| compound | space group | system | theory | remark | result |
|---|---|---|---|---|---|
| monoclinic Cd2TeO5 | P2_1/c | - | ML-r2SCAN and HSE06 | - | low-frequency dielectric constant 13.8 |
| orthorhombic AuInY6O12(1 1 0) slab | Cmmm | - | ML-DFT-r2SCAN | - | surface energy γ 1.06 J/m^2 |
| monoclinic Nb2LaO3F7 | P2_1 | - | ML-DFT-r2SCAN | - | B0 45.6 GPa |
| cubic Na3Ga2P3O12 | Ia-3d | P vacancy diffusion, ion charge: 2, path: the easiest | ML-r2SCAN on a learned potential's paths | - | migration barrier Em 2.27 eV |
| orthorhombic CuIrPd2(0 1 1) slab | Pmn2_1 | - | ML-DFT-r2SCAN | - | surface energy γ 1.85 J/m^2 |
| monoclinic Ag2AtF·H2O | P2_1 | - | ML-r2SCAN+rVV10 | - | effective mass of a hole (m*h) 0.81 m_e |
| tetragonal Au2ZnO4 | I4_1/a | - | ML-B3LYP | - | low-frequency dielectric constant 12.0 |
| Hg16Mg15ReO16Te16 | P1 | - | ML-DFT-r2SCAN | - | modulus of rigidity (G) 16.0 GPa |
| SrSc4O6 | Cmcm | - | ML-DFT-HSE06 | - | estimated energy band gap 0.00 eV |
| CuZn(110)/Li2O(110) interface | - | - | ML-r2SCAN+rVV10 | this method failed a lab check | W_sep 1.03 J/m^2 |
| a-Se0.55Ge0.2Sb0.14Ga0.11 | - | - | ML-DFT-HSE06 | a learned potential made the glass | estimated bandgap energy with band tails omitted 1.97 eV |
| Fe0.47Lu0.28Si0.17B0.08 amorphous alloy | - | - | ML-DFT-r2SCAN | a learned potential made the glass | E_form -0.19 eV/atom |
| monoclinic Zr4N3 | C2/m | - | ML-DFT-r2SCAN | - | room-temperature resistivity 43.8 μΩ cm |
| tetragonal ZnTcTi3 | I4mm | - | ML-DFT-r2SCAN | without LO-TO splitting | highest optical phonon frequency at Γ 305 cm^-1 |
| cubic AlSrNaTeO6 | F-43m | - | ML-DFT-r2SCAN | - | modulus of rigidity (G) 115 GPa |
| Sc4CSe3 | I4/mmm | - | ML-DFT-PBEsol | - | room-temperature resistivity 32.5 μΩ cm |
| hexagonal W4Rh6AgCu9La2 | P6/mmm | - | ML-DFT-r2SCAN | - | estimated energy band gap 0.00 eV |
| film of YGa2 on ZnO(000-1) | - | - | ML-r2SCAN with HSE06 band edges | this method failed a lab check | n-type barrier height -0.03 eV |
| monoclinic V6BC3(1 1 -1) slab | P2_1/m | - | ML-DFT-r2SCAN | - | surface energy γ 2.83 J/m^2 |
| Sc6Ir2O | P21/c | - | ML-DFT-HSE06 | - | estimated energy band gap 0.00 eV |
| trigonal Nb6KSe8(1 -2 0) slab | P-3 | - | ML-DFT-r2SCAN | - | DFT-r2SCAN adsorption energy of atomic hydrogen -0.77 eV |
| Li7Br8 | C2/m | - | ML-r2SCAN+D4 | - | low-frequency dielectric constant 17.5 |
| orthorhombic CdZn2SeS2(1 0 0) slab | Cmc2_1 | - | ML-r2SCAN+rVV10 | - | surface energy γ 0.51 J/m^2 |
| La0.5Y0.5InO3/Ba0.5Pb0.5HfO3 heterojunction (substrate: BaSn0.5Ge0.5O3(001)) | - | - | an ML model of a dielectric-dependent hybrid with spin–orbit coupling | this method failed a lab check | conduction band step from La0.5Y0.5InO3 to Ba0.5Pb0.5HfO3 -0.41 eV |